| compound | space group | method | photon energy at which the direct absorption coefficient reaches 10 μm⁻¹ [eV] |
|---|---|---|---|
| NbBa2O3N | Cmcm | ML-r2SCAN shifted to the HSE06 gap | 2.67 |
| AlGaKF6 | P312 | ML-r2SCAN shifted to the HSE06 gap | 6.06 |
| Sr2ZnSnO5 | Cmc21 | ML-r2SCAN shifted to the HSE06 gap | 4.92 |
| KBPtF6 | Cm | ML-r2SCAN shifted to the HSE06 gap | 5.35 |
| Pd2SeO7Te | P2_1 | ML-r2SCAN shifted to the HSE06 gap | 2.38 |
| Na3Sb2F6Cl3 | P-3m1 | ML-r2SCAN+rVV10 shifted to the HSE06 gap | 4.89 |
| CuVCaAsO7 | P-1 | ML-r2SCAN+U shifted to the HSE06 gap | 4.23 |
| NiGaCaO5 | P2_1/c | ML-r2SCAN+U shifted to the HSE06 gap | 2.75 |
| MgSbO2F | P2_1/m | ML-r2SCAN shifted to the HSE06 gap | 4.86 |
| Ga5AlSc4O15 | Pbca | ML-r2SCAN shifted to the HSE06 gap | 6.25 |
| AgK4Br5 | I4 | ML-r2SCAN+rVV10 shifted to the HSE06 gap | 5.59 |
| VBiSe4 | Cmcm | ML-r2SCAN shifted to the HSE06 gap + spin-orbit coupling | 1.27 |
| ZnCuF4 | Cmmm | ML-r2SCAN shifted to the HSE06 gap | 5.97 |
| BeLuLa3S7 | P6_3 | ML-r2SCAN shifted to the HSE06 gap | 3.56 |
| PtSrCaO4 | Imma | ML-r2SCAN+U shifted to the HSE06 gap | 4.28 |
| Li3SrCuN2 | Pcca | ML-r2SCAN shifted to the HSE06 gap | 2.32 |
| PuBaF6 | R-3 | ML-r2SCAN+U shifted to the HSE06 gap | 7.55 |
| Hg3Rb2K4Br6F6 | P3m1 | ML-r2SCAN+rVV10 shifted to the HSE06 gap | 4.17 |
| Pa2TeS6 | F-43m | ML-r2SCAN+rVV10 shifted to the HSE06 gap | 1.48 |
| GeH6F6N3As | R-3m | ML-r2SCAN+rVV10 shifted to the HSE06 gap | 7.09 |
| PtCdF6 | C2/m | ML-r2SCAN shifted to the HSE06 gap | 5.70 |
| RuTl7Rb2F15 | C2/m | ML-r2SCAN shifted to the HSE06 gap | 4.59 |
| SnY2S4 | Cmcm | ML-r2SCAN shifted to the HSE06 gap | 2.95 |
| Cr2UO6 | C2/m | ML-r2SCAN+U shifted to the HSE06 gap | 3.06 |
| As7ScGe6O24 | P1 | ML-r2SCAN shifted to the HSE06 gap + spin-orbit coupling | 5.38 |
| ZnMn2N2O8F2 | P-1 | ML-r2SCAN+U shifted to the HSE06 gap | 3.76 |
| VO(SeO4) | Pnma | ML-r2SCAN+U shifted to the HSE06 gap | 4.87 |
| C14H13N2O6V | P-1 | ML-r2SCAN+rVV10 shifted to the HSE06 gap | 3.55 |
| C11H14AuTa4NOS | P-1 | ML-r2SCAN+rVV10 shifted to the HSE06 gap | 2.85 |
| MnPb9Ca5Ge9O33 | P-6 | ML-r2SCAN+U shifted to the HSE06 gap | 5.10 |
| Na2ZnH6 | Ibam | ML-r2SCAN+rVV10 shifted to the HSE06 gap | 5.27 |
| Th2ReS5 | C2/c | ML-r2SCAN shifted to the HSE06 gap | 2.21 |